{"compound": "junction between PbTi₀.₇₅Hf₀.₂₅O₃ and Pb₀.₅Sr₀.₅TiO₃ grown on KTaO₃(001)", "method": "an ML model of a dielectric-dependent hybrid with spin–orbit coupling", "remark": "this method failed a lab check", "hole barrier from the first layer into the second [eV]": -0.03}